Estimates for ideal, clean interfaces

film of cubic VN(100) on defect chalcopyrite ZnIn2Se4(100) | ML-predicted r2SCAN+rVV10 (remark: this method failed a lab check: work of separation) | W_sep 0.54 J m-2
film of hexagonal Zn(0001) on cubic Laves phase HfMo2(110) | ML-predicted r2SCAN+rVV10 | W_sep 3.35 J m-2
P6222 TaGe2(0001) on P6222 NbGe2(0001) | ML-predicted r2SCAN+rVV10 | W_sep 4.18 J m-2
Al3Sc(111) deposited on V-terminated VB2(0001) | ML-predicted r2SCAN+rVV10 (remark: this method has passed no lab check, and failed one on pairs that react) | W_sep 4.12 J m-2
Fd-3m ZrW2(110) on Pm-3m MgAu(100) | ML-predicted r2SCAN+rVV10 | W_sep 3.49 J m-2
film of hexagonal YCu5(0001) on orthorhombic V2C(010) | ML-predicted r2SCAN+rVV10 | W_sep 3.57 J m-2
film of orthorhombic Ir2Si(001) on hexagonal perovskite Ba5Ta4O15(0001) | ML-predicted r2SCAN+rVV10 (remark: this method failed a lab check: work of separation) | W_sep 0.73 J m-2
film of CsCl-type YbIn(110) on cubic TaN(100) | ML-predicted r2SCAN+rVV10 | W_sep 1.9 J m-2
Pm-3m HfRu(100) on P42/mnm RuO2(100) | ML-predicted r2SCAN+rVV10 | W_sep 5.28 J m-2
film of monoclinic As2Se3(010) on tetragonal CdSnP2(110) | ML-predicted r2SCAN+rVV10 | W_sep 0.39 J m-2
film of cubic MgPd(100) on tetragonal ScVO4(110) | ML-predicted r2SCAN+rVV10 (remark: this method failed a lab check: work of separation) | W_sep 1.44 J m-2
film of fcc Cu(111) on cubic CdTe(100) | ML-predicted r2SCAN+rVV10 (remark: this method failed a lab check: work of separation) | W_sep 1.09 J m-2
P63/mcm Hf5Al3N(10-10) on Cmcm YSi(001) | ML-predicted r2SCAN+rVV10 | W_sep 2.12 J m-2
film of hexagonal LiPd(0001) on β-Mo2N(101) | ML-predicted r2SCAN+rVV10 | W_sep 3.81 J m-2
P-62m Pt2Ge(10-10) on P4/nmm LiOH(001) | ML-predicted r2SCAN+rVV10 (remark: this method failed a lab check: work of separation) | W_sep 0.37 J m-2
P21/m ZrTe3(001) on Pnma FeB(110) | ML-predicted r2SCAN+rVV10 | W_sep 1.16 J m-2
Zr(0001) deposited on TiAl-terminated Ti3AlN(001) | ML-predicted r2SCAN+rVV10 (remark: this method has passed no lab check, and failed one on pairs that react) | W_sep 3.48 J m-2
film of delafossite PtCoO2(01-12) on half-Heusler ZrCoBi(110) | ML-predicted r2SCAN+rVV10 (remark: this method failed a lab check: work of separation) | W_sep 2.91 J m-2
film of trigonal CaZn2P2(0001) on tetragonal PtS(100) | ML-predicted r2SCAN+rVV10 | W_sep 1.45 J m-2
film of hexagonal Be(0001) on thortveitite-type In2Si2O7(110) | ML-predicted r2SCAN+rVV10 (remark: this method failed a lab check: work of separation) | W_sep 1.35 J m-2
film of NaCl-type NaH(100) on trigonal BaMg2Sb2(0001) | ML-predicted r2SCAN+rVV10 | W_sep 0.55 J m-2
Fm-3m HfC(100) on P-4m2 AlInAs2(100) [zincblende (110)] | ML-predicted r2SCAN+rVV10 (remark: this method failed a lab check: work of separation) | W_sep 1.38 J m-2
film of cubic LuPd(110) on orthorhombic MoP2(111) | ML-predicted r2SCAN+rVV10 | W_sep 2.81 J m-2
film of hexagonal BaAg5(10-10) on β′-TaRu(101) | ML-predicted r2SCAN+rVV10 | W_sep 2.68 J m-2